Surrogate-model predictions

[ML-r2SCAN+rVV10] TmIn3(100) deposited on Mg2Ge(110) (remark: this method failed a lab check: work of separation): work of separation = 1.49 J/m²
[ML-r2SCAN+rVV10] ThP(100) deposited on SrCN2(01-12) (remark: this method failed a lab check: work of separation): work of separation = 1.11 J/m²
[ML-r2SCAN+rVV10] TaNi3(001) deposited on Zr2InN(0001): work of separation = 4.75 J/m²
[ML-r2SCAN+rVV10] BaPd(010) deposited on AuI(001) (remark: this method failed a lab check: work of separation): work of separation = 1.26 J/m²